By comparison, the ML-estimated bandgap of MoSe1.19S0.81 is 1.7 eV.
Cs3Sb0.04Bi1.96Cl9 has an ML-estimated band gap of 2.88 eV at room temperature.
Co3FeO5 (room temperature) — ML-estimated band-gap energy: 1.9 eV
In contrast, LiAlSb4Te8 has an ML-estimated band gap of 0.02 eV.
The ML-estimated band gap exhibited by Cs0.1Rb1.9O is 1.1 eV.
The room-temperature ML-estimated bandgap of CuNa(SO4)2 comes to 2.91 electron volts.
-- ML-estimated band gap of CdS1.92O0.08 is 2.4 eV
ML-estimated band gap of LaSI at 300 K: 4.96 electron volts